| formula | space group | theory | predicted VBM–CBM gap [eV] |
|---|---|---|---|
| Pd₂O(SO₄) | No. 64 | ML-HSE | 1.34 |